# Output of a DFT surrogate for possibly hypothetical materials (not simulated directly)

Q: What does ML-HSE06 give for Tl2CaSe2 (P-3m1, trigonal)?
A: The estimated bandgap energy is 1.3 eV.

Task: estimate the ML-HSE06 result for Va_Se in W2SeS3 (P3m1, trigonal) (remark: further charges may be stable).
Answer: ε(0/−) − Ev 1.2 eV

Q: What does ML-RPBE give for the (11-21) surface of BCoSi (P-62m)?
A: The ΔE_ads(NH) at the RPBE level is -0.4 eV.

Q: What does ML-r2SCAN give for a Hf2Cu/GaP (001) Schottky junction?
A: The specific interfacial energy is -0.4 J/m2.